crystal; method; electron barrier height [eV]
interface between NiAl(110) and LiAlO₂(100); ML-r2SCAN+rVV10 with HSE06 band edges; 2.51
interface between Pt(001) and MgCO₃(10−14); ML-r2SCAN+rVV10 with HSE06 band edges; 3.58
interface between CoAl(110) and CaCO₃(10−14); ML-r2SCAN+rVV10 with HSE06 band edges; 3.53
interface between La(001) and HfSiO₄(100); ML-r2SCAN+rVV10 with HSE06 band edges; 1.79
Cu(001) on CaTiO3(100) (orthorhombic perovskite structure); ML-r2SCAN+rVV10 with HSE06 band edges; 0.18
interface between CoAl(110) and β-gallia-type Ga₂O₃(010); ML-r2SCAN+rVV10 with HSE06 band edges; 0.75
interface between Cd(0001) and BaWO₄(101); ML-r2SCAN+rVV10 with HSE06 band edges; 2.48
interface between Al₃Sc(111) and LiYF₄(112); ML-r2SCAN+rVV10 with HSE06 band edges; 3.44